Surrogate-model predictions

Pnma Cr3C2(100) on Cmc21 Bi2SiO5(100); estimated r2SCAN+rVV10 (remark: this method failed a lab check: work of separation); work of separation 3.47 J/m²
P4/mbm YB4(001) deposited on Fm-3m TaN(100); estimated r2SCAN+rVV10; work of separation 2.26 J/m²
Fm-3m LaMg3(110) on Pnnm Zr2Se(100); estimated r2SCAN+rVV10; work of separation 1.54 J/m²
P63/mmc YSF(10-10) deposited on P-3m1 La2O2Se(01-11); estimated r2SCAN+rVV10; work of separation 0.67 J/m²
Fm-3m YPo(100) on Fm-3m Au(111); estimated r2SCAN+rVV10; work of separation 1.99 J/m²
C2/c PrNbO4(22-1) deposited on Fd-3m Si(111); estimated r2SCAN+rVV10; work of separation 1.73 J/m²
Pm-3m CoGa(111) deposited on Fm-3m Co2MnGa(111); estimated r2SCAN+rVV10; work of separation 5.66 J/m²
P63/mmc Os(10-10) deposited on P4/mmm MnPt(001); estimated r2SCAN+rVV10; work of separation 5.11 J/m²
P63/mmc Hf2S(10-12) deposited on Pmmn Cu3Sn(001); estimated r2SCAN+rVV10; work of separation 2.92 J/m²
P63/mmc V2AlC(10-10) deposited on F-43m AgI(110); estimated r2SCAN+rVV10 (remark: this method failed a lab check: work of separation); work of separation 0.65 J/m²
F-43m AlSb(110) deposited on Pnma LaAsTe(101); estimated r2SCAN+rVV10; work of separation 0.39 J/m²
P4/mmm Ba2Nb5O9(001) deposited on Fm-3m Ag(111); estimated r2SCAN+rVV10; work of separation 1.15 J/m²
P-31m Ta2N(10-10) deposited on Fm-3m Cu(111); estimated r2SCAN+rVV10; work of separation 3.34 J/m²
P-6m2 WN(0001) deposited on P21/m ZrS3(001); estimated r2SCAN+rVV10 (remark: this method failed a lab check: work of separation); work of separation 2.63 J/m²
R-3m RbTbSe2(10-14) deposited on Pnma LaLuO3(111); estimated r2SCAN+rVV10; work of separation 0.99 J/m²
Pm-3m NiAl(110) on Pm-3m HfIr3(100); estimated r2SCAN+rVV10; work of separation 4.93 J/m²
film of Ca(111) on zircon-type ZrSiO4(100); estimated r2SCAN+rVV10 (remark: this method failed a lab check: a work of adhesion's change between two substrates); work of separation 1.47 J/m²
Pnma SrH2(100) deposited on Fd-3m Si(110); estimated r2SCAN+rVV10; work of separation 1.7 J/m²
Pm-3m BaSnO3(100) on F-43m BeTe(110); estimated r2SCAN+rVV10; work of separation 0.43 J/m²
Pm-3n W(100) deposited on Fd-3m Bi2Ir2O7(100); estimated r2SCAN+rVV10; work of separation 4.72 J/m²
Mo(110) on Zr-ended ZrB2(0001) (aluminium diboride structure); estimated r2SCAN+rVV10 (remark: this method has passed no lab check, and failed one on pairs that react); work of separation 4.65 J/m²
R-3c Fe2O3(10-11) deposited on Fm-3m YN(100); estimated r2SCAN+rVV10; work of separation 1.94 J/m²
P63/mmc Na3P(0001) on P213 FeSi(100); estimated r2SCAN+rVV10; work of separation 1.15 J/m²
film of CuZn(110) on scheelite-type HfGeO4(112); estimated r2SCAN+rVV10 (remark: this method failed a lab check: a work of adhesion's change between two substrates); work of separation 1.54 J/m²
Pm-3m CoAl(110) deposited on Fm-3m Rb2PbCl6(100); estimated r2SCAN+rVV10 (remark: this method failed a lab check: work of separation); work of separation 0.42 J/m²
P63/mcm Zr5Al3C(0001) deposited on P-6m2 InSe(0001); estimated r2SCAN+rVV10 (remark: this method failed a lab check: work of separation); work of separation 1.73 J/m²
P4/mmm TaRu(110) on P-6m2 MoP(10-11); estimated r2SCAN+rVV10; work of separation 4.66 J/m²
Pnma NiSi(001) deposited on Fm-3m MgS(100); estimated r2SCAN+rVV10 (remark: this method failed a lab check: work of separation); work of separation 0.69 J/m²
P63/mmc Ti2GaN(10-11) on P63/mmc Mg(0001); estimated r2SCAN+rVV10; work of separation 1.88 J/m²
Pmc21 ScAlN2(010) [wurtzite (10-10)] deposited on I-42d SiO2(110); estimated r2SCAN+rVV10; work of separation 2.72 J/m²
P63/mmc Hf(10-11) deposited on Im-3m Nb(110); estimated r2SCAN+rVV10; work of separation 3.95 J/m²
P4/nmm NdOCl(001) deposited on P-3m1 BaMg2Sb2(0001); estimated r2SCAN+rVV10; work of separation 0.38 J/m²